Neural-network predictions for possibly hypothetical materials (not calculations)

Within ML-r2SCAN meta-GGA, glassy hafnium zirconium strontium oxide (Zr/(Hf+Zr+Sr) = 0.3, Sr/(Hf+Zr+Sr) = 0.06) (remark: a learned potential made the glass) is found to have a static dielectric constant of 20.0.
Within ML-HSE06 hybrid DFT, GeSe<sub>8</sub>SiSr<sub>4</sub> (P-1) is found to have an ε<sub>∞</sub> of 5.36.
MnPt<sub>3</sub>Zn<sub>2</sub> (P4/mmm) was studied in ML-r2SCAN meta-GGA, where its predicted band-gap energy equals 0.00 eV.
Within ML-HSE06, on the structure from r2SCAN+rVV10, Ni2Ga2O5 (Cm) is found to have a high-frequency dielectric constant (HSE06) of 4.00.
Within ML-r2SCAN with HSE06 band edges, the P self-interstitial in AsCdK<sub>4</sub>P (P2<sub>1</sub>/m) (remark: further charges may be stable) is found to have a trap level E<sub>t</sub> − E<sub>v</sub> (-/0) of 0.87 eV.
Cmcm Y3Ge4(001) on Pnnm RuP2(001) was studied in ML-r2SCAN+rVV10 with HSE06 band edges (remark: this method failed a lab check), where its Schottky barrier to the conduction band equals 0.48 eV.
S on Ca's site in Ca7O6S (R-3) (in the growth that favours it most) was studied in ML-r2SCAN with HSE06 band edges (remark: further charges may be stable), where its formation energy (E<sub>F</sub> = E<sub>g</sub>/2) equals 3.18 eV.
Within ML-r2SCAN meta-GGA, Mn in dilute solid solution in Pt is found to have a heat of solution with respect to the pure elemental solute of -2.15 eV.